Estimates from a network trained on simulations for possibly hypothetical materials (not first-principles results).

Crystal, Space group, Theory, Result
NiWS2Cl2, P3m1, ML-HSE06, predicted band gap 1.37 eV
tetragonal Fe1 Ga2 Sn1, P4/mmm, ML-r2SCAN, plasma frequency 4.52 eV